Approximate values from a learned model for real and hypothetical materials:

When BaAu$_2$(SO$_4$)$_4$ (No. 6) is calculated with ML-r2SCAN, the optical anisotropy Δn is 0.331.
When Sc$_6$As$_2$PO$_3$ (No. 12) is calculated with ML-r2SCAN, the density is 4.32 g/cm³.